Machine-learning estimates, not calculations

surrogate r²SCAN+rVV10 predicts that V(110) on NbC(001) (rock salt structure) (remark: this method has passed no lab check, and failed one on pairs that react) has a work of separation of 4.4 J/m².